Estimates for ideal, clean interfaces

molybdenum dioxide (101) (P42/mnm)/ruthenium aluminide (110) (Pm-3m); ML-estimated r²SCAN+rVV10; work per unit area to separate the interface into two free surfaces: 2.63 J m-2
strontium disulfide (112) (I4/mcm)/barium calcium tungstate (112) (I4/m); ML-estimated r²SCAN+rVV10; work per unit area to separate the interface into two free surfaces: 1.35 J m-2